Task: estimate the ML-r2SCAN meta-GGA result for a (111)-oriented surface of ScSm₂F₉ in Aea2, no. 41 (from the bulk band edges) (remark: 4f levels left out).
Answer: conduction band minimum below the vacuum level 2.39 eV

Task: estimate the ML-r2SCAN meta-GGA result for Al5NiGa3 in P63/mcm.
Answer: constant-volume specific heat capacity at 298 K 0.508 J/g·K

Q: What does ML-HSE06 hybrid DFT give for Na₁₁LiMn₄O₁₆ in I4̄2m, no. 121?
A: The αel is 35.8 Å³ per formula unit.

Q: What does ML-r2SCAN meta-GGA give for AlZnIn in F4̄3m, no. 216?
A: The optical reflectivity R at 550 nm is 82.5 %.

Q: What does ML-r2SCAN meta-GGA give for VZn₇ in R3̄m, no. 166?
A: The total magnetic moment per atom is 0.001 Bohr magnetons per atom.

Task: estimate the ML-r2SCAN meta-GGA result for Er₃AgZn₈ in R3m, no. 160.
Answer: optical reflectivity R at 633 nm 66.6 %

Q: What does ML-r2SCAN meta-GGA give for CsTi9In3N6O10 in P-1?
A: The total magnetic moment per atom is 0.000 Bohr magnetons per atom.

Q: What does ML-r²SCAN with HSE06 band edges give for a Ni₃Ge/CdZnTe₂(001) Schottky junction (remark: this method failed a lab check)?
A: The p-SBH is 0.66 eV.

Task: estimate the ML-r2SCAN meta-GGA result for Ce₄Y₄Mg₃Pd₂Pt₃ in Cm, no. 8.
Answer: elastic stiffness constant C66 29.2 GPa

Q: What does ML-r²SCAN shifted to the HSE06 gap give for RbCuMgS₂ in I4̄m2, no. 119?
A: The Δn at 589 nm is 0.066.

Task: estimate the ML-HSE06 hybrid DFT result for Ca₁₀Se₃S₃O₂₈ in P6̄, no. 174.
Answer: αel 52.2 Å³ per formula unit

Task: estimate the ML-r²SCAN+rVV10 result for RhRuS3 in P3m1.
Answer: Fermi-level spin polarization magnitude 2.9 %